Read every value below as a machine-learned estimate of what the stated method would give, not as a calculation or measurement. Some random noise has been added.

Entry for the Al-Na pair (Al_i–Na_i) in cubic AsB (F-43m): surrogate HSE06 complex binding energy (positive means attraction) for neutral pair from neutral constituents = 1.0 eV.
Surrogate HSE06 predicts the binding energy Eb (positive = bound) for neutral pair from neutral constituents for the complex formed by S-site Te and Fe in an interstitial position in tungstenite (WS2) (No. 194) to be 0.06 eV.
The E_bind (positive = bound) for neutral pair from neutral constituents obtained with surrogate HSE06 for La on Ga's site next to interstitial Zn in zinc-blende GaSb (F-43m) is 2.4 eV.
Note that the surrogate HSE06 binding energy (positive if they attract) (between neutral defects) for the B_i-V_O complex in wurtzite BeO (P63mc, No. 186) is 2.8 eV.
Note that the surrogate HSE06 binding energy (positive if they attract) (between neutral defects) for interstitial Co next to interstitial Ta in zinc-blende InP (F-43m) is 1.4 eV.
Property: association energy (positive if bound) for neutral defects; system: a complex of a Si-for-O substitution and an interstitial N atom (Si_{O}–N_{i}) in cuprite dicopper oxide; surrogate HSE06 value: 2.2 eV.
For the pair stabilization energy (energy saved by combining two neutral defects into a neutral complex) for an extra silver atom on the monolayer and one manganese atom adsorbed on the sheet in adjacent positions in the single-layer tungsten disulfide lattice, the surrogate HSE06 value is 1.9 eV.
Method: surrogate HSE06; property: pair binding strength (energy by which the neutral pair lies below its separate neutral constituents); structure: bismuth substituting for Mo and a single sulfur atom replacing Mo side by side in single-layer molybdenum ditelluride; value: 0.52 eV.
